Values estimated by a neural network for known or invented materials (not calculations):

We ran ML-r²SCAN on the (101) surface plane of V5C2 in C2/c and found that its work function is 3.79 eV.
When the (111) surface plane of NiAl2In in Fm-3m is calculated with ML-r²SCAN+rVV10, the work function is 4.32 eV.